# Approximate values from a learned model for known or invented materials (not simulated directly)

## a-SiO2/a-HfO2 (oxide layer: 75% Nb + 25% Ga)
ML-r2SCAN results
remark: a learned potential made the glass; this method failed a lab check; the HfO2 is largely crystalline
shift in threshold voltage: -0.09 V

## Ca2Cd(BO3)2 (C2/m)
ML-HSE06 results
optical dielectric constant: 3.1

## La3Al3Si (Imm2)
ML-r2SCAN results
shear modulus G: 37 GPa

## monoclinic Mg4Al2Te7 (magnesium aluminum telluride) (P21)
ML-r2SCAN results
predicted E_gap: 2.8 eV